Values estimated by a neural network

GaTeSe glass (atomic ratio Ga:Te:Se = 45:33:22) was studied in ML-r2SCAN+D3 (remark: a learned potential made the glass), where its estimated gap without tail states equals 1.60 eV.
Al–Si–Y–Ta–O glass (25 at.% Al, 4.9 at.% Si, 4.9 at.% Y, 3 at.% Ta and 62.2 at.% O) was studied in ML-r2SCAN meta-GGA (remark: a learned potential made the glass), where its estimated E_gap (incl. tail states) equals 4.19 eV.
Within ML-HSE06 hybrid DFT, amorphous Ge50Si11Se31Ga8 (remark: a learned potential made the glass) is found to have an estimated gap without tail states of 1.71 eV.
Within ML-r2SCAN+D3, GaGeTeSe glass (atomic ratio Ga:Ge:Te:Se = 8:26:15:51) (remark: a learned potential made the glass) is found to have an estimated gap without tail states of 1.39 eV.